At the ML-r2SCAN+rVV10 level, a rhombohedral HgIn(011̄2)/rhombohedral NiS(022̄1) stack shows a work function of HgIn minus that of NiS of -1.39 eV.